FeHoO(PO₄) (P1̄) by ML-r²SCAN+U (remark: without LO-TO splitting) → top zone-centre optical mode 1068 cm^-1
TaSb3O7 (P-1) by ML-HSE (remark: without LO-TO splitting) → top zone-centre optical mode 905 cm^-1